Machine-learning estimates, not calculations

CdTe, complex of a substitutional indium impurity at the cadmium site and a substitutional potassium impurity at the cadmium site by ML-HSE06 → complex binding energy for In_Cd (q = +1) + K_Cd (q = -1) -> (In_Cd–K_Cd) (q = 0) (energy cost of separating the pair) 0.31 eV
theta-Al₂O₃, complex of a substitutional iron impurity at the aluminum site and a substitutional gallium impurity at the aluminum site by ML-estimated HSE06 → complex binding energy for Fe_Al (q = -1) + Ga_Al (q = 0) -> (Fe_Al–Ga_Al) (q = -1) (energy cost of separating the pair) -0.01 eV
zinc-blende SiGe [F4̄3m, No. 216], complex of a copper interstitial and a potassium interstitial, chemically ordered alloy by surrogate HSE06 → complex binding energy for E_F at midgap (energy cost of separating the pair) -0.09 eV
monoclinic HfO₂ [P2₁/c, No. 14], complex of a fluorine interstitial and an iron interstitial by surrogate HSE06 (remark: shallow levels aren't counted) → charge-state transition level (+/0) referenced to the VBM 2.7 eV
2H-MoS2 [P63/mmc], Te on S's site next to interstitial F by surrogate HSE06 (remark: shallow levels aren't counted) → charge-state transition level (0/-) referenced to the VBM 0.14 eV
alpha-quartz SiO2 [P3221], Cu on Si's site next to interstitial Cu by ML-HSE06 → complex binding energy for Cu_Si (q = -1) + Cuᵢ (q = +1) -> (Cu_Si–Cuᵢ) (q = 0) (energy cost of separating the pair) 3 eV
Si, complex of substitutional germanium and a vanadium interstitial by estimated HSE06 → complex binding energy for Ge_Si (q = 0) + vanadiumᵢ (q = 0) -> (Ge_Si–vanadiumᵢ) (q = 0) (energy cost of separating the pair) 0.03 eV
HfZrO₄ [Pc, No. 7], complex of a substitutional selenium impurity at the oxygen site and a zirconium vacancy, chemically ordered alloy by ML-predicted HSE06 (remark: shallow levels aren't counted) → charge-state transition level (4+/2+) referenced to the VBM 1.63 eV
CaF₂ [Fm3̄m, No. 225], complex of a chromium interstitial and a hydrogen interstitial by ML-HSE06 → complex binding energy for neutral defects (energy cost of separating the pair) 2.02 eV
HfSiO4 [I41/amd], vanadium migration by the interstitial mechanism, zircon-type, charge +5 by estimated r2SCAN → migration barrier 1.25 eV
GaAs, complex of a substitutional tin impurity at the gallium site and a nitrogen interstitial by estimated HSE06 (remark: shallow levels aren't counted) → charge-state transition level (+/0) referenced to the VBM 0.26 eV
ZnO, complex of a substitutional hafnium impurity at the zinc site and an iron interstitial by surrogate HSE06 → complex binding energy for E_F at midgap (energy cost of separating the pair) -1.09 eV
orthorhombic Si₂N₂O [Cmc2₁, No. 36], migration of the tin interstitial, net charge +4 by ML-predicted HSE06 → migration barrier 1.39 eV
4H-SiC [P6₃mc, No. 186], complex of a copper interstitial and a fluorine interstitial by surrogate HSE06 → complex binding energy for Cuᵢ (q = +1) + Fᵢ (q = -1) -> (Cuᵢ–Fᵢ) (q = 0) (energy cost of separating the pair) 0.92 eV
bixbyite In₂O₃, complex of a substitutional scandium impurity at the indium site and a substitutional tellurium impurity at the oxygen site by surrogate HSE06 (remark: shallow levels aren't counted) → charge-state transition level (6+/4+) referenced to the VBM 0.58 eV
AlAs, complex of a substitutional hafnium impurity at the aluminum site and a substitutional tellurium impurity at the arsenic site by ML-HSE06 → complex binding energy for Hf_Al (q = 0) + Te_As (q = +1) -> (Hf_Al–Te_As) (q = +1) (energy cost of separating the pair) 0.19 eV